Surrogate-model predictions

When tetragonal Ti5Te4 (100)/tetragonal ZrO2 (100) is calculated with ML-r²SCAN+rVV10 (remark: this method failed a lab check: work of separation), the work of separation is 0.78 J/m².
When cubic PrHg (110)/cubic SrN2O6 (110) is calculated with ML-r²SCAN+rVV10 (remark: this method failed a lab check: work of separation), the work of separation is 1.86 J/m².
We ran ML-r²SCAN+rVV10 on tetragonal Nb5Te4 (100)/cubic ZrRu (100) and found that its work of separation is 2.2 J/m².
We ran ML-r²SCAN+rVV10 on trigonal Ni2In3 (0001)/cubic CaF2 (111) (remark: this method failed a lab check: work of separation) and found that its work of separation is 0.34 J/m².
When orthorhombic Ru2Si (001)/tetragonal Pt2Si (101) is calculated with ML-r²SCAN+rVV10, the work of separation is 3.13 J/m².
We ran ML-r²SCAN+rVV10 on orthorhombic NiSi (001)/cubic Pt (110) and found that its work of separation is 4.47 J/m².
When cubic Au (111)/hexagonal MnTe (10-10) is calculated with ML-r²SCAN+rVV10 (remark: this method failed a lab check: work of separation), the work of separation is 0.93 J/m².
When orthorhombic Ir2Si (010)/cubic CeO2 (110) is calculated with ML-r²SCAN+rVV10 (remark: this method failed a lab check: work of separation), the work of separation is 1.75 J/m².
We ran ML-r²SCAN+rVV10 on cubic Ir (110)/cubic Ag (110) and found that its work of separation is 3.18 J/m².
When Fd-3m LaRu2(111) on P21/c MoO2(100) is calculated with ML-r²SCAN+rVV10, the work of separation is 2.1 J/m².
We ran ML-r²SCAN+rVV10 on orthorhombic YSi (010)/tetragonal Nb3B2 (111) and found that its work of separation is 3.07 J/m².
When cubic Cu (100)/cubic BN (100) is calculated with ML-r²SCAN+rVV10 (remark: this method failed a lab check: work of separation), the work of separation is 2.39 J/m².
When cubic ZrMo2 (111)/monoclinic Nb2O5 (100) is calculated with ML-r²SCAN+rVV10 (remark: this method failed a lab check: work of separation), the work of separation is 3.7 J/m².
We ran ML-r²SCAN+rVV10 on La(111) on AlF3(11−20) (rhombohedral trifluoride structure) (remark: this method failed a lab check: a work of adhesion's change between two substrates) and found that its work of separation is 0.77 J/m².
When the Os (0001)/Nb-terminated Nb2AlC (0001) interface is calculated with ML-r²SCAN+rVV10 (remark: this method has passed no lab check, and failed one on pairs that react), the work of separation is 6.02 J/m².
When hexagonal MoP (0001)/hexagonal Li3P (0001) is calculated with ML-r²SCAN+rVV10 (remark: this method failed a lab check: work of separation), the work of separation is 1.87 J/m².
We ran ML-r²SCAN+rVV10 on cubic Al (111)/orthorhombic CrB (010) and found that its work of separation is 4.28 J/m².
When Pm-3m TiRe(100) on I-4m2 KGa3(112) is calculated with ML-r²SCAN+rVV10 (remark: this method failed a lab check: work of separation), the work of separation is 3.1 J/m².
We ran ML-r²SCAN+rVV10 on cubic HoTe (100)/cubic CdS (110) (remark: this method failed a lab check: work of separation) and found that its work of separation is 0.76 J/m².
We ran ML-r²SCAN+rVV10 on tetragonal Mn2Au (103)/tetragonal Ta2B (211) and found that its work of separation is 3.6 J/m².
We ran ML-r²SCAN+rVV10 on cubic LaMg2 (111)/cubic TaC (100) and found that its work of separation is 2.12 J/m².
When Pnma CaSnO3(100) on Pnma NaMgF3(001) is calculated with ML-r²SCAN+rVV10, the work of separation is 2.13 J/m².
When cubic Pt (100)/cubic Li (110) is calculated with ML-r²SCAN+rVV10, the work of separation is 4.21 J/m².
When cubic LaNi2 (100)/monoclinic TaSb2 (20-1) is calculated with ML-r²SCAN+rVV10, the work of separation is 2.26 J/m².
We ran ML-r²SCAN+rVV10 on I-42d AgGaS2(101) on Pm-3m PbTiO3(110) and found that its work of separation is 0.89 J/m².
When I41/amd MoB(001) on P6322 Ni3N(0001) is calculated with ML-r²SCAN+rVV10, the work of separation is 5.37 J/m².
When the CuAu (101)/NiSi (011) interface is calculated with ML-r²SCAN+rVV10 (remark: this method has passed no lab check, and failed one on pairs that react), the work of separation is 2.61 J/m².
When orthorhombic TiB (210)/cubic Na (100) is calculated with ML-r²SCAN+rVV10, the work of separation is 1.05 J/m².
When orthorhombic P2O5 (100)/trigonal CdAs2O6 (10-10) is calculated with ML-r²SCAN+rVV10, the work of separation is 0.3 J/m².
We ran ML-r²SCAN+rVV10 on Pbcm TlF(100) on P21/m ZrSe3(001) and found that its work of separation is 0.29 J/m².
When Fm-3m Ni(100) on I4/mcm Cr5B3(101) is calculated with ML-r²SCAN+rVV10, the work of separation is 5.32 J/m².
We ran ML-r²SCAN+rVV10 on the Na (110)/WSi2 (110) interface (remark: this method has passed no lab check, and failed one on pairs that react) and found that its work of separation is 1.37 J/m².